Estimated by a model fitted to DFT

According to ML-predicted HSE06, Se on O's site next to Y on Hf's site in monoclinic HfO2 [P21/c] has a binding energy of the complex (positive means attraction) for Se_O[6+] + Y_Hf[-] → (Se_O–Y_Hf)[5+] of 1.65 eV. At the ML-predicted HSE06 level, the Sc_Al–Be_Al complex in wurtzite aluminum nitride shows a binding energy of the complex (positive means attraction) for Be_Al[-] + Sc_Al[0] → (Be_Al–Sc_Al)[-] of 0.1 eV. According to ML-predicted HSE06, N on O's site next to interstitial Fe in HfZrO4 [Pc] (an ordered alloy) has a binding energy of the complex (positive means attraction) for neutral defects of 2.34 eV. At the surrogate HSE06 level, the F_i–Al_C complex in cubic diamond (carbon) (remark: shallow levels aren't counted) shows an ε(-/2-) − Ev of 3.2 eV. At the ML-estimated HSE06 level, the W_Ga–Na_Zn complex in IGZO [P2/m] (ordered alloy) shows a binding energy of the complex (positive means attraction) for Na_Zn[-] + W_Ga[+] → (Na_Zn–W_Ga)[0] of 0.43 eV. According to ML-estimated HSE06, the In_Al–Ag_Al complex in α-aluminium oxide has a binding energy of the complex (positive means attraction) for Ag_Al[2-] + In_Al[0] → (Ag_Al–In_Al)[2-] of 0.1 eV. At the ML-estimated HSE06 level, the V_C–Ge_Si complex in 3C-silicon carbide [F-43m] (remark: shallow levels aren't counted) shows an ε(2+/+) − Ev of 1.7 eV. At the estimated HSE06 level, the Mn_Ga–F_O complex in β-gallia [C2/m] (remark: shallow levels aren't counted) shows an ε(3+/2+) − Ev of 0.1 eV. According to ML-HSE06, the Be_i–B_Si complex in diamond cubic silicon [Fd-3m] (remark: shallow levels aren't counted) has an ε(+/0) − Ev of 0.95 eV. According to ML-estimated HSE06, C on O's site next to W on Zr's site in monoclinic ZrO2 [P21/c] (remark: shallow levels aren't counted) has an ε(6+/4+) − Ev of 2.24 eV. At the ML-estimated HSE06 level, Cu on B's site next to interstitial F in h-BN [P63/mmc] (remark: shallow levels aren't counted) shows an ε(+/0) − Ev of 0.47 eV. According to ML-estimated r²SCAN, diffusion of the Te_O-V_O complex in bixbyite scandium(III) oxide [Ia-3] (2+ charge state) has a migration barrier of 2.36 eV.